Estimated by a model fitted to DFT

Pm-3m MgAg(100) on P-3m1 BaMg2P2(0001) by ML-predicted r2SCAN+rVV10 (remark: this method failed a lab check: work of separation) => ideal work of separation 1.2 J m⁻²
yttrium (0001) in contact with rock salt-type sodium fluoride (001) by ML-predicted r2SCAN+rVV10 (remark: this method failed a lab check: a work of adhesion's change between two substrates) => ideal work of separation 0.6 J m⁻²
I41/amd Mo2N(100) on P4mm PbTiO3(210) by ML-predicted r2SCAN+rVV10 (remark: this method failed a lab check: work of separation) => ideal work of separation 2.1 J m⁻²
Fm-3m Au(111) on Pnma Nb2C(100) by ML-predicted r2SCAN+rVV10 => ideal work of separation 3.3 J m⁻²
film of hexagonal copper aluminum oxide (10-10) on potassium magnesium fluoride (100) by ML-predicted r2SCAN+rVV10 => ideal work of separation 0.5 J m⁻²
film of antimony (0001) on lithium (110) by ML-predicted r2SCAN+rVV10 => ideal work of separation 1.1 J m⁻²
film of platinum silicide (101) on LiTl (100) by ML-predicted r2SCAN+rVV10 => ideal work of separation 2.3 J m⁻²
Im-3m Cs(100) on Pa-3 ZnSe2(100) by ML-predicted r2SCAN+rVV10 (remark: this method failed a lab check: work of separation) => ideal work of separation 0.9 J m⁻²
I4/m Ti5Se4(100) on Im-3m Mo(110) by ML-predicted r2SCAN+rVV10 => ideal work of separation 2.1 J m⁻²
film of hafnium diboride (0001) on cobalt monosilicide (111) by ML-predicted r2SCAN+rVV10 => ideal work of separation 5.5 J m⁻²
film of Nb3B2 (111) on Ni3Ge (100) by ML-predicted r2SCAN+rVV10 => ideal work of separation 5.4 J m⁻²
film of FeCo (110) on terbium arsenide (100) by ML-predicted r2SCAN+rVV10 => ideal work of separation 2.4 J m⁻²
film of LiZn (111) on LaMg3 (110) by ML-predicted r2SCAN+rVV10 => ideal work of separation 1.3 J m⁻²
film of niobium arsenide (001) on indium tantalate (11-1) by ML-predicted r2SCAN+rVV10 (remark: this method failed a lab check: work of separation) => ideal work of separation 2.8 J m⁻²
film of Ca3SnO (110) on LiAlSi (110) by ML-predicted r2SCAN+rVV10 => ideal work of separation 1 J m⁻²
I4/mmm Y2BiO2(001) on Pm-3m RuAl(110) by ML-predicted r2SCAN+rVV10 => ideal work of separation 2.8 J m⁻²
R-3m As(0001) on Fd-3m LaPt2(111) by ML-predicted r2SCAN+rVV10 => ideal work of separation 1.7 J m⁻²
film of LaGa2 (10-11) on holmium (10-10) by ML-predicted r2SCAN+rVV10 => ideal work of separation 2.2 J m⁻²
I41/amd Sn(101) on I4/mmm Rb2CaH4(001) by ML-predicted r2SCAN+rVV10 (remark: this method failed a lab check: work of separation) => ideal work of separation 0.4 J m⁻²
film of strontium bismuth tantalate (100) on magnesium selenide (100) by ML-predicted r2SCAN+rVV10 => ideal work of separation 1.3 J m⁻²
film of molybdenum (110) on ZrCoBi (110) by ML-predicted r2SCAN+rVV10 (remark: this method failed a lab check: work of separation) => ideal work of separation 3.9 J m⁻²
film of tantalum nitride (10-10) (P-62m) on scandium monogermanide (010) by ML-predicted r2SCAN+rVV10 => ideal work of separation 3.2 J m⁻²
film of lanthanum monosulfide (100) on niobium carbide (100) by ML-predicted r2SCAN+rVV10 => ideal work of separation 1.3 J m⁻²
Cmc21 BaMgF4(010) on R-3m Ba3Nb2O8(01-12) by ML-predicted r2SCAN+rVV10 => ideal work of separation 0.9 J m⁻²